Calculated results with some random noise added

[approximate HSE06] polar orthorhombic HfO2, N_O-Sr_Hf pair (remark: the host may rearrange around N_O–Sr_Hf(+5); N_O–Sr_Hf(+5) may not be converged; the host may rearrange around N_O–Sr_Hf(+3)): E(+5/+3) − E_VBM = 0.78 eV